Surrogate-model predictions

[ML-estimated r2SCAN+rVV10] Fd-3m ZnGa2O4(110) on F-43m CuI(110): ideal work of separation = 0.77 J m-2
[ML-estimated r2SCAN+rVV10] Cmcm Fe3Al2Si4(001) on Pbca ZnSb(010) (remark: this method failed a lab check: work of separation): ideal work of separation = 1.85 J m-2
[ML-estimated r2SCAN+rVV10] AlInAs₂(100) [zincblende (110)] grown on LiTa₃O₈(110): ideal work of separation = 0.7 J m-2
[ML-estimated r2SCAN+rVV10] Ba₂Nb₅O₉(001) grown on orthorhombic SrZrO₃(010) (remark: this method failed a lab check: work of separation): ideal work of separation = 2.56 J m-2
[ML-estimated r2SCAN+rVV10] Bi₄Se₃(0001) grown on Mo(100): ideal work of separation = 2.8 J m-2
[ML-estimated r2SCAN+rVV10] LaPd₃(110) grown on Ti₂Se(010): ideal work of separation = 2.96 J m-2
[ML-estimated r2SCAN+rVV10] I4/mmm In(110) on P4/mcc TaTe4(110): ideal work of separation = 0.59 J m-2
[ML-estimated r2SCAN+rVV10] NbSe₂(0001) grown on Ni₃N(101̄1): ideal work of separation = 2.23 J m-2